Machine-learning estimates, not calculations

Formula	Space group	Case	Theory	Remark	Result
baddeleyite-type hafnia	-	Na–Ta complex (Na_i–Ta_Hf)	surrogate HSE06	shallow levels aren't counted	transition level above valence band (+2/+1) 4.25 eV
alpha-quartz silica	-	H–vacancy complex (H_i–V_O)	surrogate HSE06	shallow levels aren't counted	transition level above valence band (0/-1) 5.58 eV
HZO (HfZrO4)	Pc, no. 7	Sc–Ga complex (Sc_Hf–Ga_Hf), an ordered alloy	estimated HSE06	shallow levels aren't counted	transition level above valence band (-2/-4) 5.41 eV
wurtzite GaN	P63mc	vacancy of Ga next to interstitial Co	estimated HSE06	shallow levels aren't counted	transition level above valence band (0/-1) 1.94 eV
β-gallium(III) oxide	C2/m, no. 12	Na–As complex (Na_i–As_Ga)	estimated HSE06	shallow levels aren't counted	transition level above valence band (+3/+1) 2.47 eV
theta-aluminum oxide	-	Te–N complex (Te_O–N_O)	ML-estimated HSE06	shallow levels aren't counted	transition level above valence band (+2/+1) 1.47 eV
4H-silicon carbide	P63mc, no. 186	Cr–S complex (Cr_i–S_Si)	ML-predicted HSE06	shallow levels aren't counted	transition level above valence band (+3/+2) 0.55 eV
wurtzite aluminum nitride	P63mc, no. 186	Na–Si complex (Na_i–Si_Al)	surrogate HSE06	shallow levels aren't counted	transition level above valence band (+2/0) 4.53 eV
m-zirconium dioxide	-	W–Cl complex (W_Zr–Cl_O)	surrogate HSE06	shallow levels aren't counted	transition level above valence band (0/-1) 4.74 eV